Q: What does ML-r²SCAN give for a Ga2Y6O(110) slab [#225]?
A: The mean tensile surface stress (τ11 + τ22)/2 is 1.28 N/m.

Task: estimate the ML-r²SCAN result for a ScHf2C2(010) slab [#12].
Answer: mean tensile surface stress (τ11 + τ22)/2 1.37 N/m

Q: What does ML-r2SCAN+rVV10 give for a Nb2HgO6(100) slab [#60]?
A: The mean tensile surface stress (τ11 + τ22)/2 is -1.47 N/m.

Task: estimate the ML-r²SCAN result for a Pt3PdV2(001) slab [#25].
Answer: mean tensile surface stress (τ11 + τ22)/2 2.01 N/m